formula  symmetry  system  theory  remark  result
PbTe  Fm-3m  As on Te's site, in the growth that favours it most  ML-r2SCAN+rVV10 with HSE06 band edges  further charges may be stable  formation energy with Fermi level in mid gap 0.13 eV
triclinic Ra4LaVO8  #1  -  ML-r2SCAN  -  electronic permittivity 4.23